# ML estimates (not simulated directly)

* B in the W matrix (T = 650 K): ML-DFT (r2SCAN) free energy of segregation to grain boundaries -3.41 eV
* Cd2InGaGe2N6 (P1), (011) surface: ML-DFT (r2SCAN) ionization energy 5.24 eV
* CdPaBr$_{6}$ (C2/m): ML-r2SCAN+rVV10 hole mass 35 m_e
* HfCo4Ge2 (P42/mnm): ML-DFT-PBEsol bulk modulus 207 GPa
* C$_{8}$H$_{8}$O$_{4}$F$_{2}$ (P$\bar{1}$): ML-hybrid DFT (HSE06) estimated band gap 4.53 eV
* BiMgZnS$_{2}$(PS$_{4}$) (Pnma): ML-DFT (r2SCAN) estimated band gap 2.30 eV
* Ba$_{4}$CrGeS$_{8}$ (Imm2): ML-DFT (r2SCAN) electronic permittivity by r2SCAN 5.39
* PdCoO$_{2}$ contact on β-Ga$_{2}$O$_{3}$(100): ML-DFT (r2SCAN) interface energy 0.35 J/m²
* CdS0.375Se0.625/In0.75Al0.25P on In0.8125Ga0.1875P(001): ML-HSE06 with spin–orbit coupling (remark: this method failed a lab check) hole barrier from the first layer into the second -0.30 eV
* Hf$_{2}$Si contact on ZnO(0001): ML-r2SCAN with HSE06 band edges (remark: this method failed a lab check) electron barrier -0.52 eV
* CsK3In3Ga9 (F-43m): ML-DFT (r2SCAN) mean linear thermal expansion at 300 K 21.8 ppm/K
* InP (P6$_{3}$mc), Fe on the In site (FeIn): ML-hybrid DFT (HSE06) (remark: further charges may be stable) transition level above valence band (0/-1) 0.68 eV
* Ba$_{2}$Y$_{2}$O$_{5}$ (C2/m), La on the Ba site (LaBa): ML-DD-RSH-CAM (remark: further charges may be stable) transition level above valence band (+1/0) 5.55 eV
* AgIn$_{3}$(BO$_{3}$)$_{4}$ (R32), neutral missing O atom (VO), O-rich: ML-DFT (r2SCAN) defect formation energy 1.22 eV
* Ca$_{3}$Mg$_{2}$Zn (Cmcm): ML-DFT (r2SCAN) estimated band gap 0.00 eV
* cubic CdSe(110)/orthorhombic MgB$_{7}$(010) interface: ML-r2SCAN+rVV10 (remark: this method failed a lab check) work of separation 1.73 J/m²
* glassy (SiO$_{2}$)$_{0.857}$(Ta$_{2}$O$_{5}$)$_{0.12}$(Ga$_{2}$O$_{3}$)$_{0.023}$: ML-r2SCAN with HSE06's shift (remark: a learned potential made the glass; this method failed a lab check) estimated Tauc gap 5.41 eV
* Ba$_{2}$HfZrSe$_{2}$S$_{4}$ (P2$_{1}$/c): ML-r2SCANh energy of formation -2.10 eV/atom
* YMn₄Mg (F-43m): ML-DFT (r2SCAN) energy of formation 0.03 eV/atom
* monolayer h-BN on Ag(111): ML-r2SCAN+rVV10 with HSE06 band edges (remark: this method failed a lab check) electron barrier 2.67 eV
* Pd$_{5}$Cu$_{4}$Be$_{9}$ (P4/mmm), (1 0 1) surface plane: ML-RPBE adsorption energy of H by RPBE -0.33 eV
* Sr$_{2}$Pd$_{2}$In (Fdd2): ML-DFT (r2SCAN) plasma frequency 2.25 eV
* Rb$_{2}$IF$_{7}$ (C2/c): ML-hybrid DFT (HSE06) estimated band gap 5.15 eV
* amorphous W52Al27Pb21 oxynitride with 45% N: ML-r2SCAN+rVV10 (remark: a learned potential made the glass) density 7.07 g/cm³
* YZn$_{12}$ contact on c-BN(001): ML-r2SCAN with HSE06 band edges (remark: this method failed a lab check) electron barrier 3.22 eV
* Nb$_{2}$Pd$_{3}$O$_{8}$ (Pbam), W on the Nb site (WNb): ML-r2SCAN with HSE06 band edges (remark: further charges may be stable) transition level above valence band (+1/0) 1.61 eV
* glassy As$_{15}$Sb$_{33}$Te$_{19}$Se$_{33}$: an ML model of a learned potential density 5.34 g/cm³
* Cu$_{2}$Sb contact on AlSb(001): ML-DFT (r2SCAN) interface energy 0.58 J/m²
* La$_{9}$Mg$_{3}$Sn$_{3}$N$_{4}$ (Cm): ML-DFT (r2SCAN) energy of formation -1.00 eV/atom
* HfTi$_{4}$PtBC$_{3}$ (R3m): ML-DFT (r2SCAN) shear modulus 120 GPa
* amorphous Ge67N21B12 at 2.364 g/cm³: ML-r2SCAN+rVV10 (remark: a learned potential made the glass) formation energy 0.03 eV/atom
* GaAs0.5625Sb0.4375/In0.125Ga0.875As0.875P0.125 on GaAs(001): ML-HSE06 with spin–orbit coupling (remark: this method failed a lab check) hole barrier from the first layer into the second 0.60 eV